Estimates, from a fitted model

# ML-estimated energy gap [eV]; ML-estimated volume per atom [Å³]; ML-estimated formation enthalpy [eV/atom]; ML-estimated static dielectric constant; ML-estimated volume modulus [gigapascals]
ZrPSe₄ = 1.56 26 -0.84 12 25.5
SrBaSeCl = 2.38 32 -2.38 9 39.5
Mn₄Cr₃Si₂Sb₃O₈ = 1.34 14.5 -1.71 16 81
thallium copper bromide Tl₄CuBr₆ = 1.78 31 -0.78 16 17.2
CuTePb2O6 = 2.16 13.4 -1.19 26 96
K3As0.5Sb0.5Se4 = 2.01 32 -0.96 9 16.4
CsHg₂Cl₀.₇₁Br₄.₂₉ (space group I4/mcm) = 3.12 35 -1.00 14 14.0
rubidium zinc arsenide Rb₄ZnAs₂ = 1.31 40 -0.53 8 15.8
K2Zn(HfTe3)2 = 0.99 33 -1.02 16 21.5
indium aluminum oxide InAlO₃ = 4.30 10.7 -2.68 11 210
La₅Se₇Pb₆O₄ (space group Imma) = 1.09 25 -1.85 60 56
Ce₃Si₂ClO₈ = 3.65 14.3 -3.55 12 119
AlSe1.38S0.62 = 2.37 24 -0.94 9 25.2
S0.65Sb2Se2.35 = 1.21 26 -0.26 90 29.4
LaS₀.₁₅Te₀.₈₅Cl = 1.91 28 -2.28 16 58
potassium copper lithium sulfide KCu₂.₈₅Li₀.₁₅S₂ = 1.53 18.3 -0.64 12 45.0